Calculated results with some random noise added

The S_O-H_i complex in monoclinic HfO2 in P21/c was studied in approximate HSE06 (remark: S_O–H_i(+5) may not be converged; a level of S_O–H_i may be missing), where its energy released by the reaction S_O(+4) + H_i(+1) → S_O–H_i(+5) equals -0.27 eV.